All results below come from a machine-learned surrogate that estimates what the named method would give; none is a calculation or measurement. Some random noise has been added.

As for the Bi_Ti substitutional defect next to substitutional Br on the O site in TiO2 (I41/amd) (remark: all defects neutral), the defect-pair binding energy with ML-estimated HSE06 comes out at about 1.02 eV.
Turning to the first-neighbour pair formed by substitutional Br on the Se site and an interstitial Fe atom in bulk 2H-WSe2, the ML-estimated HSE06 pair binding energy (neutral charge states, negative if unbound) amounts to 0.00 eV.
The ML-estimated HSE06 functional places the pair dissociation energy (energy needed to split the neutral pair into isolated neutral defects) for substitutional Cl on the Se site and the Sb_Se substitutional defect on neighbouring sites in monolayer WSe2 at 1.6 eV.
Method: ML-estimated HSE06; property: complex binding energy (sum of the two neutral formation energies minus that of the neutral pair); structure: P at a site normally held by Te and interstitial Cl in adjacent positions in the zinc-blende CdTe lattice; value: 0.9 eV.
Method: ML-estimated HSE06; property: neutral binding energy (referenced to the two isolated neutral defects, positive if pairing is favoured); structure: a complex of the N_Te substitutional defect and Hf at an interstitial site at nearest-neighbour separation in zinc-blende ZnTe; value: about 2.9 eV.
For an empty O lattice site paired with substitutional Br on the O site at nearest-neighbour distance in wurtzite BeO (remark: all defects neutral), we find the ML-estimated HSE06 defect-defect binding energy to be -0.51 eV.
If ML-estimated HSE06 is used for a complex of Ba occupying one Cu site and N on the O sublattice at nearest-neighbour separation in cuprite Cu2O, the resulting defect-pair binding energy (all species neutral, positive for attraction) is 1.21 eV.
The entry for a complex of N on the O sublattice and C occupying one O site at nearest-neighbour separation in TiO2 (I41/amd) records the ML-estimated HSE06 binding energy (drop in energy from two distant neutral defects to one neutral pair) as 2.2 eV.
With the ML-estimated HSE06 functional, the defect-pair binding energy (all species neutral, positive for attraction) for substitutional N on the O site as a nearest neighbour of a single Ni atom replacing Sc in bixbyite Sc2O3 works out to 0.98 eV.
Density functional theory with ML-estimated HSE06 puts the binding energy (separated minus paired, all defects neutral) for the Na interstitial directly beside an extra vanadium atom between lattice sites in β-Ga2O3 at 1.1 eV.
